Machine-learning estimates, not calculations

- film of NbIr$_3$(110) on AgInSe$_2$(101): ML-estimated r2SCAN+rVV10 (remark: this method failed a lab check: work of separation) work of interfacial separation 2.53 J/m²
- P4/mcc NbTe4(111) on I4/mcm Ir3Si(101): ML-estimated r2SCAN+rVV10 work of interfacial separation 2.23 J/m²
- Pm-3m ScRh3(110) on Cmce CoGe2(111): ML-estimated r2SCAN+rVV10 work of interfacial separation 3.86 J/m²
- film of W$_2$C(101) on As$_2$Te$_3$(001): ML-estimated r2SCAN+rVV10 (remark: this method failed a lab check: work of separation) work of interfacial separation 2.71 J/m²
- film of TiRe(100) on NaRhO$_2$(10-14): ML-estimated r2SCAN+rVV10 (remark: this method failed a lab check: work of separation) work of interfacial separation 4.56 J/m²
- film of Na(110) on Ba$_3$As$_2$O$_8$(0001): ML-estimated r2SCAN+rVV10 (remark: this method failed a lab check: work of separation) work of interfacial separation 0.47 J/m²